According to ML-r2SCAN, AuAg2 (I4/mcm) has a lowest plasmon of 11.2 eV.